Predictions of a model fitted to DFT for real and hypothetical materials (not first-principles results):

Crystal	Symmetry	Case	Theory	Remark	Result
Cl2 In4 Mg2 O2 S5	No. 164	-	ML-r2SCAN+rVV10	-	cohesive energy 3.98 eV/atom
lutetium orthoniobate	No. 13	-	ML-r²SCAN	-	highest polar longitudinal frequency 850 cm-1
HfCr2O8	C2/c	-	ML-HSE	-	estimated band gap with spin-orbit coupling 3.45 eV
AgInCu2F8	I422	-	ML-r2SCAN and HSE06	-	largest thickness coupling k2 0.03 %
Al5 Cr1 Pt6	No. 65	-	ML-r²SCAN	-	permittivity at 633 nm (ε1) -4.4
SbTe	P-3m1	neutral Te vacancy, Te-rich	ML-r2SCAN+rVV10	-	change of net moment 0.00 μB
dolomite-type MgSn(BO3)2	-	-	ML-DD-r2SCANH with spin-orbit coupling	-	excess of the least direct gap over the band gap by DD-r2SCANH 0.242 eV
Cu8Si	I4/mmm	-	ML-r²SCAN	-	plasmonic quality −ε1/ε2 at 633 nm 2.11
Bi1 Ca1 Ni1 O5	No. 14	-	ML-r2SCAN+U	-	hole mass (along c) 12.9 m_e
ordered ReBr1.8Cl1.2	No. 185	-	ML-r2SCAN+rVV10	-	vibrational free energy (200 K) 3.5 meV/atom
Al6Fe8Rh	I-42m	-	ML-r²SCAN	-	elastic constant (C66) 64.0 GPa
Cs2TlYF6	Fm-3m	-	ML-r2SCAN shifted to the HSE06 gap	-	refractive index at long wavelengths 1.569
Al2 F3 O9 P3	No. 176	-	ML-r2SCAN + spin-orbit coupling	-	conduction spin splitting 0.0 meV
Ca9La6Cr2Pd13Au6	Fmm2	-	ML-r²SCAN	-	highest plasma frequency 2.63 eV
Cu4 P3 Se4 (011)	No. 2	from the bulk band edges	ML-r²SCAN	-	electron affinity 4.13 eV
C6 Hf8 Nb1 S4 V1	No. 1	-	ML-r²SCAN	-	reflectance (550 nm) 40.4 %
Bi1 F6 Ga2	No. 164	-	ML-HSE	-	estimated band gap with spin-orbit coupling 2.08 eV
BaPd5Ga2	Immm	-	ML-r²SCAN	-	volume 18.7 Å³/atom
B16H8O8La	C2/c	-	ML-r2SCAN+rVV10	-	density 2.19 g/cm³
Na1 O24 Ta7 Th3	No. 62	-	ML-r²SCAN	-	Young's modulus 210 GPa
P1 Pt1 Sc1	No. 216	at 300 K	ML-r²SCAN	-	median free path (heat carriers) 78 nm
amorphous Se51Sb38S6Ge5	-	-	ML-r2SCAN+rVV10	a learned potential made the glass	mean bond length 2.609 Å
Ag1 Ge4 La2 Pt1	No. 115	-	ML-r2SCAN+rVV10	-	interband ε2 (2 eV) 18.0
Al1 Au18 Ca2 Ga13 Mg15	No. 129	-	ML-r²SCAN	-	plasmonic quality −ε1/ε2 at 633 nm 1.09